Surrogate-model predictions for known or invented materials.

ML-r2SCAN+rVV10 with HSE06 band edges run on Ca2Sn(001) (Pnma)/InPO4(011) (Cmcm) heterojunction finished: valence band discontinuity ΔE_v (positive if higher in the film) = 3.91 eV